Values estimated by a neural network for known or invented materials (not calculations).

* monoclinic BaSrMnSc2N4 [P2_1, monoclinic]: ML-LDA formation energy -1.31 eV atom⁻¹
* Pt2Sn3 on AlN(10-10): ML-r²SCAN with HSE06 band edges (remark: this method failed a lab check) n-type Schottky barrier height 3.00 eV
* triclinic Cd3Zn8SnTe12 [P1, triclinic]: ML-r²SCAN, averaged at 300 K, over all directions average hole effective mass 0.68 m_0
* monoclinic CsMgMnCl6 [C2, monoclinic]: ML-r²SCAN+U+rVV10 formation energy -1.81 eV atom⁻¹